Surrogate-model predictions

- quartz (silica) (P3_221, No. 154), defect pair of a native O interstitial and a vanadium interstitial: estimated DFT-HSE06 (remark: shallow levels aren't counted) (0/−1) CTL above the VBM 4.6 eV
- Hf0.5Zr0.5O2 in hafnia's polar orthorhombic form, with Hf and Zr in alternate (001) planes, La on Zr's site next to Se on O's site: ML-HSE06 (remark: shallow levels aren't counted) position of the +1/-1 level above the VBM 2.06 eV
- α-Al2O3 (R-3c), Hf_Al-Se_O complex: ML-HSE06 (remark: shallow levels aren't counted) location of ε(+4/+3) above the valence band edge 0.07 eV
- rutile SnO2, S_O-Sr_Sn complex: ML-HSE06 (remark: shallow levels aren't counted) +4/+2 level relative to the VBM 1.22 eV
- diamond cubic Si (Fd-3m), substitutional Ag on the Si sublattice next to a Si vacancy: ML-predicted HSE06 (remark: shallow levels aren't counted) transition level above valence band (-1/-2) 1.1 eV
- wurtzite GaN, 1NN complex of F occupying one N site with substitutional Na on the Ga site: ML-estimated HSE06 (remark: shallow levels aren't counted) transition level above valence band (+1/0) 0.3 eV
- 4H-SiC, F at a site normally held by C directly beside F occupying one C site: estimated HSE06 (remark: shallow levels aren't counted) thermodynamic +2/0 level above the valence band 2.15 eV
- wurtzite AlN, I substituting for N paired with Sr in place of one Al atom: ML-HSE06 (remark: shallow levels aren't counted) +2/+1 charge-state transition energy above the VBM 0.51 eV
- InGaZnO4 (P2/m), manganese substituting for gallium next to tin at a gallium site, an ordered alloy: ML-estimated HSE06 (remark: shallow levels aren't counted) transition level for +3/+2 relative to the VBM 0.04 eV
- zinc-blende ZnSe (F-43m), Si on Zn's site next to interstitial Na: ML-HSE06 (remark: shallow levels aren't counted) transition level above valence band (+3/+1) 1.5 eV
- diamond-cubic Ge (Fd-3m), Te_Ge substitutional defect directly beside one Cu atom in an interstitial position: surrogate HSE06 (remark: shallow levels aren't counted) ε(+3/+1) − E_V 0.46 eV
- monoclinic HfO2, complex of O at an interstitial site and one Re atom in place of a host Hf atom at nearest-neighbour separation: ML-predicted HSE06 (remark: shallow levels aren't counted) +3/+1 charge-state transition energy above the VBM 1.52 eV
- cuprite (Cu2O), 1NN complex of W substituting for Cu with interstitial O: estimated HSE06 (remark: shallow levels aren't counted) 0/-1 thermodynamic level (from VBM) 1.38 eV
- C-type Sc2O3, Fe on the Sc sublattice as a nearest neighbour of Zr at a site normally held by Sc: estimated HSE06 (remark: shallow levels aren't counted) E(0/-1) − E_VBM 5.14 eV
- rutile GeO2 (P42/mnm), Ga on O's site next to Y on Ge's site: surrogate HSE06 (remark: shallow levels aren't counted) +2/0 level relative to the VBM 2.32 eV
- cubic Y2O3 (Ia-3), Cu_Y substitution next to antimony replacing an yttrium atom: estimated HSE06 (remark: shallow levels aren't counted) transition level above valence band (+1/0) 2.12 eV
- β-Si3N4, complex of a P atom occupying a Si site and a Be atom at an interstitial site: ML-HSE06 (remark: shallow levels aren't counted) -1/-2 thermodynamic level (from VBM) 4.99 eV
- diamond, nearest-neighbour configuration of a single Cd atom replacing C and interstitial H: ML-predicted HSE06 (remark: shallow levels aren't counted) E(0/-1) − E_VBM 1.76 eV
- zinc-blende InP, nearest-neighbor pair of a Re atom occupying an In site and As substituting for P: ML-predicted HSE06 (remark: shallow levels aren't counted) thermodynamic +1/0 level above the valence band 0.99 eV
- wurtzite ZnO, Hf_Zn-Si_Zn complex: surrogate HSE06 (remark: shallow levels aren't counted) position of the +4/+3 level above the VBM 2.14 eV
- monoclinic ZrO2, single Zr vacancy paired with the Sn_Zr substitutional defect at nearest-neighbour distance: ML-estimated HSE06 (remark: shallow levels aren't counted) transition level above valence band (-4/-6) 4.75 eV
- bulk 2H-WSe2, tellurium replacing a selenium atom paired with substitutional titanium on the tungsten sublattice: estimated HSE06 (remark: shallow levels aren't counted) ε(-1/-2) above the valence band maximum 0.73 eV
- rutile TiO2, C_O-Ca_Ti complex: ML-estimated HSE06 (remark: shallow levels aren't counted) ε(-2/-3) above the valence band maximum 2.89 eV
- β-Ga2O3 (C2/m), Ga on O's site next to Zn on Ga's site: ML-estimated HSE06 (remark: shallow levels aren't counted) transition level above valence band (0/-1) 3.64 eV
- zinc-blende ZnTe, 1NN complex of the Te interstitial with the N interstitial: surrogate HSE06 (remark: shallow levels aren't counted) (0/-1) level measured from the valence band maximum 0.74 eV
- GaSb-I, single Sb vacancy paired with the C-on-Sb substitution at nearest-neighbour distance: surrogate HSE06 (remark: shallow levels aren't counted) 0/-2 ionization level above the VBM 0.6 eV
- SiGe, ordered as zinc blende (the real alloy is random), nearest-neighbor pair of palladium in place of one silicon atom and substitutional phosphorus on the germanium sublattice: surrogate HSE06 (remark: shallow levels aren't counted) transition level above valence band (+1/0) 0.21 eV
- bromellite (BeO), Cl_i-Cu_i pair: estimated HSE06 (remark: shallow levels aren't counted) transition level above valence band (+1/0) 4.98 eV
- In0.5Ga0.5As, with In and Ga in alternate (001) planes (the real alloy is mostly random), complex of an empty In lattice site and substitutional Na on the Ga site at nearest-neighbour separation: estimated HSE06 (remark: shallow levels aren't counted) -1/-2 level, VBM-referenced 0.57 eV
- bixbyite In2O3 (Ia-3), 1NN complex of Li at an interstitial site with a single O vacancy: surrogate HSE06 (remark: shallow levels aren't counted) energy of the +3/+2 transition above the valence band top 2.25 eV
- rock-salt MgO, C_O-Cl_O complex: surrogate HSE06 (remark: shallow levels aren't counted) transition level above valence band (+3/+1) 1.89 eV
- zinc-blende GaAs (F-43m), Cl on As's site next to a vacancy of Ga: estimated HSE06 (remark: shallow levels aren't counted) ε(0/-1) referenced to the valence band edge 0.26 eV